Q: What does ML-r2SCAN meta-GGA give for ZrCoZn [Amm2]?
A: The estimated VBM–CBM gap is 0.00 eV.